Machine-learning estimates, not calculations

Crystal & Method & Remark & Work of separation [J/m^2] \\
\hline
Gd₂BiO₂(001) (I4/mmm) grown on WN(0001) (P6̄m2) & estimated r2SCAN+rVV10 & - & 4.73 \\
Fm-3m CoSi2(111) on P4/mmm TaRu(110) & estimated r2SCAN+rVV10 & - & 4.41 \\
I4/m Ti5Te4(100) on P-421c Pd4Se(100) & estimated r2SCAN+rVV10 & - & 2.01 \\
Im-3m Mo(100) on I-42d AgAlSe2(110) & estimated r2SCAN+rVV10 & this method failed a lab check: work of separation & 2.61 \\
VNi₃(112) (I4/mmm) grown on NiSi(001) (Pnma) & estimated r2SCAN+rVV10 & - & 4.1 \\
P42/mnm GeO2(100) on P-3m1 CaMg2N2(0001) & estimated r2SCAN+rVV10 & - & 0.91 \\
Fd-3m C(100) on Pm-3m CsPbCl3(100) & estimated r2SCAN+rVV10 & - & 0.94 \\
Pd(111) (Fm3̄m) grown on SrSi₆N₈(010) (Imm2) & estimated r2SCAN+rVV10 & this method failed a lab check: work of separation & 2.7 \\
Be(0001) on MoN(10−10) (δ-MoN structure) & estimated r2SCAN+rVV10 & this method has passed no lab check, and failed one on pairs that react & 2.66 \\
ErSb(100) (Fm3̄m) grown on LaRh₂(100) (Fd3̄m) & estimated r2SCAN+rVV10 & - & 2.11 \\
ZrRu(100) (Pm3̄m) grown on FePt(101) (P4/mmm) & estimated r2SCAN+rVV10 & - & 4.39 \\
NdPt₂(100) (Fd3̄m) grown on BaO(100) (Fm3̄m) & estimated r2SCAN+rVV10 & this method failed a lab check: work of separation & 1.55 \\
Tl(0001) (P6₃/mmc) grown on Co₂Si(100) (Pnma) & estimated r2SCAN+rVV10 & - & 2.22 \\
Ta(110) (Im3̄m) grown on Pt₂Si(101) (I4/mmm) & estimated r2SCAN+rVV10 & - & 4.06 \\
Pm-3m VTc(100) on Fm-3m PtIn2(111) & estimated r2SCAN+rVV10 & - & 2.75 \\
Ti₂AlC(0001) (P6₃/mmc) grown on AgTcO₄(101) (I4₁/a) & estimated r2SCAN+rVV10 & this method failed a lab check: work of separation & 5.35 \\